Estimates for ideal, clean interfaces

- tetragonal Mo5Si3(110)/trigonal GaPO4(10-12) interface: ML-estimated r2SCAN+rVV10 (remark: this method failed a lab check: work of separation) separation work 2.3 J/m²
- cubic ZrIr3(100)/orthorhombic MgB7(010) interface: ML-estimated r2SCAN+rVV10 (remark: this method failed a lab check: work of separation) separation work 3.5 J/m²
- cubic TiRu(111)/trigonal TiTe2(0001) interface: ML-estimated r2SCAN+rVV10 separation work 2 J/m²
- V(110) on Ta-ended TaB2(0001) (aluminium diboride structure): ML-estimated r2SCAN+rVV10 (remark: this method has passed no lab check, and failed one on pairs that react) ideal work of separation (W_sep) 5.5 J/m²
- hexagonal Ta2GaC(0001)/tetragonal CaWO4(101) interface: ML-estimated r2SCAN+rVV10 (remark: this method failed a lab check: work of separation) separation work 1.1 J/m²
- monoclinic MoO2(010)/TiSi2(001) (Fddd) interface: ML-estimated r2SCAN+rVV10 separation work 2.3 J/m²
- cubic SrPd2(110)/tetragonal HgCdTe2(100) [zincblende (110)] interface: ML-estimated r2SCAN+rVV10 (remark: this method failed a lab check: work of separation) separation work 1.7 J/m²
- P63/mmc MoS2(0001) on Cmce P(010): ML-estimated r2SCAN+rVV10 separation work 0.3 J/m²
- Pm-3m ZrRh3(110) on P63/mmc La(0001): ML-estimated r2SCAN+rVV10 separation work 4.3 J/m²
- Fm-3m Fe3Al(100) on Immm LiC(011): ML-estimated r2SCAN+rVV10 (remark: this method failed a lab check: work of separation) separation work 2 J/m²
- Pt3Sn(111) bonded to TiAl-ended Ti3AlN(001): ML-estimated r2SCAN+rVV10 (remark: this method has passed no lab check, and failed one on pairs that react) ideal work of separation (W_sep) 3.7 J/m²
- cubic LuRh2(110)/HfO2(010) (Pbca) interface: ML-estimated r2SCAN+rVV10 (remark: this method failed a lab check: work of separation) separation work 2 J/m²
- Ca(111) on TaN(110) (rock salt structure): ML-estimated r2SCAN+rVV10 (remark: this method has passed no lab check, and failed one on pairs that react) ideal work of separation (W_sep) 3.1 J/m²
- orthorhombic Ta3N5(001)/rhombohedral Al6Ge5(10-11) interface: ML-estimated r2SCAN+rVV10 separation work 1.7 J/m²
- cubic CuS2(100)/cubic Ir(100) interface: ML-estimated r2SCAN+rVV10 separation work 2.8 J/m²
- cubic ScRh3(111)/hexagonal Pd2Si(0001) interface: ML-estimated r2SCAN+rVV10 separation work 3.6 J/m²
- trigonal CaMg2Bi2(0001)/cubic CdS(110) interface: ML-estimated r2SCAN+rVV10 separation work 0.9 J/m²
- tetragonal Hf3Ge2(110)/hexagonal MoP(10-11) interface: ML-estimated r2SCAN+rVV10 separation work 3.7 J/m²
- orthorhombic WP2(010)/rhombohedral RbTmS2(10-11) interface: ML-estimated r2SCAN+rVV10 (remark: this method failed a lab check: work of separation) separation work 0.6 J/m²
- Pm-3m RuAl(111) on Pnnm Zr2Se(010): ML-estimated r2SCAN+rVV10 separation work 4.3 J/m²
- orthorhombic Y3Ge5(010)/tetragonal Nb3B2(110) interface: ML-estimated r2SCAN+rVV10 separation work 2.9 J/m²
- cubic LiGa(111)/tetragonal Gd2BiO2(101) interface: ML-estimated r2SCAN+rVV10 separation work 1.1 J/m²
- Pt3Sn(111) on N-ended MoN(11−20) (δ-MoN structure): ML-estimated r2SCAN+rVV10 (remark: this method has passed no lab check, and failed one on pairs that react) ideal work of separation (W_sep) 1.4 J/m²
- cubic YPt3(100)/cubic BaSnO3(110) interface: ML-estimated r2SCAN+rVV10 (remark: this method failed a lab check: work of separation) separation work 2 J/m²
- orthorhombic Pd2B(110)/monoclinic V2O5(001) interface: ML-estimated r2SCAN+rVV10 (remark: this method failed a lab check: work of separation) separation work 0.9 J/m²
- cubic Fe4N(100)/cubic HoTe(100) interface: ML-estimated r2SCAN+rVV10 separation work 2.2 J/m²
- NiAl(110) bonded to ZnO(10−10): ML-estimated r2SCAN+rVV10 (remark: this method failed a lab check: a work of adhesion's change between two substrates) ideal work of separation (W_sep) 1.7 J/m²
- Ni(001) on CaSnO3(001) (orthorhombic perovskite structure): ML-estimated r2SCAN+rVV10 (remark: this method failed a lab check: a work of adhesion's change between two substrates) ideal work of separation (W_sep) 2.2 J/m²
- rhombohedral SrSn2As2(0001)/cubic ScRh3(111) interface: ML-estimated r2SCAN+rVV10 separation work 2 J/m²
- tetragonal Nb5Te4(100)/cubic NiSi2(111) interface: ML-estimated r2SCAN+rVV10 separation work 0.5 J/m²
- Pm-3m ThTe(110) on Pa-3 SrN2O6(110): ML-estimated r2SCAN+rVV10 (remark: this method failed a lab check: work of separation) separation work 2.3 J/m²
- Im-3m W(110) on Pnma PtSi(100): ML-estimated r2SCAN+rVV10 separation work 4.2 J/m²